# A fitted model's guesses for materials that may not exist (not simulated directly)

ML-r²SCAN+rVV10 run on amorphous Se59B41 oxynitride with 39% N (remark: a learned potential made the glass) finished: density (d) = 3.55 g/cc
ML-r²SCAN with HSE06's shift run on amorphous Sn–Ge–As–Te (20 at.% Sn, 4 at.% Ge, 41 at.% As and 35 at.% Te) (remark: a learned potential made the glass; this method failed a lab check) finished: predicted Tauc gap = 0.38 eV